ML estimates for materials that may not exist (not first-principles results):

With ML-r2SCAN+rVV10 with HSE06 band edges, we obtain for Ni3B(010) (Pnma)/CaGa4O7(100) (C2/c) (remark: this method failed a lab check) an electron injection barrier of 1.3 eV. Calculations on Au(100) (Fm-3m)/Ba2SnO4(001) (I4/mmm) with ML-r2SCAN+rVV10 with HSE06 band edges (remark: this method failed a lab check) yield an electron injection barrier of 2.4 eV. With ML-r2SCAN+rVV10 with HSE06 band edges, we obtain for Co2FeAl(111) (Fm-3m)/BaSe3(100) (P-421m) (remark: this method failed a lab check) an electron injection barrier of 1.1 eV. Calculations on ScAl3(100) (Pm-3m)/HfZrO4(001) (P-1) [baddeleyite (001)], fit 2 with ML-r2SCAN+rVV10 with HSE06 band edges (remark: this method failed a lab check) yield an electron injection barrier of 1.0 eV.